Rough figures, taken from calculations and perturbed at random

| Crystal | Case | Theory | Remark | Binding energy (isolated defects minus complex) for neutral defects [eV] |
|---|---|---|---|---|
| tetragonal rutile O₂Sn | Zn_Sn–Zn_Sn | approximate HSE06 | the host may rearrange around Zn_Sn–Zn_Sn(0) | 1.45 |